Q: What does ML-r2SCAN with HSE06 band edges give for Pb on In2AsP(001) (remark: this method failed a lab check)?
A: The electron barrier is 0.1 eV.

Q: What does an ML model of a dielectric-dependent hybrid with spin–orbit coupling give for the interface of β-Al0.25In0.25Ga1.5O3 with β-AlIn0.25Ga0.75O3 (substrate: β-Al1.5In0.25Ga0.25O3(−201)) (remark: this method failed a lab check)?
A: The electron barrier from the first layer into the second is 0.5 eV.

Q: What does ML-r2SCAN+rVV10 with HSE06 band edges give for the InAs(100) [F-43m]/CaMoO4(001) [I41/a] heterojunction?
A: The valence offset (film less substrate) is 4.2 eV.

Q: What does ML-HSE06 give for ordered CsTl4As5Sn0.5Ge4.5O20 in P1, No. 1?
A: The electronic permittivity is 3.3.

Task: estimate the ML-r2SCAN+rVV10 with HSE06 band edges result for I41md NbP(001) on F-43m BN(110) (remark: this method failed a lab check).
Answer: electron barrier 3.3 eV

Q: What does ML-r2SCAN+rVV10 with HSE06 band edges give for Ag2F(10-10) [P-3m1] on Sc2Te3(001) [Fddd] (remark: this method failed a lab check)?
A: The electron barrier is 0.5 eV.

Q: What does ML-r2SCAN+rVV10 give for amorphous Ge54Sb46 oxide (remark: a learned potential made the glass)?
A: The Young's modulus is 57 GPa.

Q: What does ML-HSE06 give for CsFe3(SO3)2F6 in P-3m1, No. 164?
A: The predicted band gap is 3.2 eV.